# Predictions of a model fitted to DFT (not calculations)

Task: estimate the ML-r2SCAN+rVV10 result for Sb [Cmce].
Answer: mean linear CTE at 300 K 11.1 ×10⁻⁶ K⁻¹

Task: estimate the ML-r2SCAN+rVV10 result for K2 Pd1 S12 Si5 [P4/mbm, No. 127].
Answer: mean linear CTE at 300 K 21.4 ×10⁻⁶ K⁻¹